Surrogate-model predictions for possibly hypothetical materials (not first-principles results).

Calculations on CsNaIn2Br8 in I-4m2 with ML-r²SCAN+rVV10 yield an average electron effective mass of 0.5 m_0. Calculations on ordered NaMg₁.₂Zn₀.₈AlS₄ in #7 with ML-HSE06 with spin-orbit coupling where it matters, over all directions yield an average electron effective mass of 0.3 m_0. Calculations on SrMgS₂ in #129 with ML-r²SCAN+rVV10 yield an average electron effective mass of 0.4 m_0. Calculations on Ba3Be3Te2Se4 in C2/c with ML-r²SCAN+rVV10 yield an average electron effective mass of 0.7 m_0.